Estimated by a model fitted to DFT

ZnTe in F-43m, Mo on interstitial sites carrying total charge +1, zinc-blende / ML-estimated r2SCAN / migration barrier: 0.97 eV